Formula; Method; Remark; Valence-band offset (β-AlIn0.25Ga0.75O3 minus β-Al1.5Ga0.5O3) [eV]
β-AlIn0.25Ga0.75O3/β-Al1.5Ga0.5O3 interface, coherently strained to (010)-oriented β-Ga2O3; an ML model of a dielectric-dependent hybrid + spin-orbit coupling; this method failed a lab check; 0.0